Machine-learning estimates, not calculations

## CuAu(101) deposited on Ti-terminated 211 MAX-type Ti2SC(0001)
estimated r2SCAN+rVV10 results
remark: this method has passed no lab check, and failed one on pairs that react
work of separation: 3.91 J/m²

## RbI(110) grown on KBr(110)
estimated r2SCAN+rVV10 results
work of separation: 0.22 J/m²

## TiRu(110) grown on TcP3(100)
estimated r2SCAN+rVV10 results
remark: this method failed a lab check: work of separation
work of separation: 3.53 J/m²

## YGe3(001) grown on BaZnO2(0001)
estimated r2SCAN+rVV10 results
remark: this method failed a lab check: work of separation
work of separation: 1.14 J/m²

## Ni3Se2(01-12) grown on NiAl(110)
estimated r2SCAN+rVV10 results
work of separation: 1.59 J/m²

## Nb(110) grown on Na2PtO2(010)
estimated r2SCAN+rVV10 results
remark: this method failed a lab check: work of separation
work of separation: 1.65 J/m²

## P4/nmm BiOBr(001) on F-43m AlSb(100)
estimated r2SCAN+rVV10 results
work of separation: 0.5 J/m²

## LaZn(110) grown on tetragonal ZrO2(100)
estimated r2SCAN+rVV10 results
remark: this method failed a lab check: work of separation
work of separation: 2.47 J/m²